ML estimates (not first-principles results):

Calculations on a dilute Ag solute in Pt (Fm-3m) with ML-r2SCAN yield an impurity solution energy relative to its pure element of 0.06 eV.
With ML-HSE06, we obtain for HfMn2Sb4IrO16 (P-1) a predicted band gap of 1.49 eV.
Calculations on rhombohedral Pa3CdSn2F18 (protactinium cadmium tin fluoride) (R-3) with ML-r²SCAN+U yield an electron effective mass of 10.5 mₑ.
Calculations on trigonal Cs2Li3Sc7Pd3O16 (P3) with ML-HSE06 yield a high-frequency relative permittivity of 4.19.